a-Ag$_{34}$P$_{12}$Sc$_{24}$W$_{30}$ was studied in ML-r2SCAN with HSE06's shift (remark: a learned potential made the glass; this method failed a lab check), where its estimated Tauc gap equals 2.39 eV.
Within ML-r2SCAN+rVV10, Cr(110) on top of Al-terminated AlB$_2$(0001) (aluminium diboride structure) (remark: this method failed a lab check) is found to have an ideal work of separation of 3.85 J m⁻².
Within ML-r2SCAN with HSE06 band edges, the point defect H$_{\mathrm{i}}$ in tetragonal CdZn$_4$Se$_5$ [I$\bar{4}$m2] (defect formation energy minimized over growth conditions) (remark: further charges may be stable) is found to have a defect formation energy E^f for a mid-gap Fermi level of 1.83 eV.
The (10-14) surface of Ca3NiMnO6 [R-3c] was studied in ML-DFT-r2SCAN, where its surface energy per unit area equals 1.30 J m⁻².
orthorhombic CdSb$_2$ [Pna2$_1$] (temperature: 300) was studied in ML-DFT-r2SCAN, where its isotropic average of the lattice thermal conductivity tensor at 300 K without isotopic disorder (phonon Boltzmann equation, r2SCAN meta-GGA) equals 3.21 W m⁻¹ K⁻¹.
Hg$_{0.3125}$Zn$_{0.6875}$S$_{0.1875}$Se$_{0.8125}$/Ga$_{0.5625}$Al$_{0.4375}$As grown on GaAs(110) was studied in ML-HSE06 with spin–orbit coupling (remark: this method failed a lab check), where its ΔE$_c$ (Al$_{0.4375}$Ga$_{0.5625}$As relative to Hg$_{0.3125}$Zn$_{0.6875}$S$_{0.1875}$Se$_{0.8125}$) equals 0.93 eV.
Within ML-r2SCAN+rVV10, Ti$_2$AlN(0001) (P6$_3$/mmc)/ZnO(11$\bar{2}$0) (P6$_3$mc), lattice match 2 (remark: this method failed a lab check) is found to have an ideal work of separation of 3.69 J m⁻².
β-Al1.25In0.25Ga0.5O3/β-Al0.75In0.25GaO3 on β-Al0.25Ga1.75O3(010) was studied in an ML model of a dielectric-dependent hybrid with spin–orbit coupling (remark: this method failed a lab check), where its ΔE$_v$ (β-Al$_{1.25}$In$_{0.25}$Ga$_{0.5}$O$_3$ relative to β-Al$_{0.75}$In$_{0.25}$GaO$_3$) equals -0.16 eV.